Within ML-DFT (r2SCAN), Ba₄VGa₈Si₃Ni₆ (P1) is found to have a plasma frequency of 2.2 eV.

Ag7PdF12 (R-3) was studied in ML-DFT (r2SCAN), where its plasma frequency equals 0.7 eV.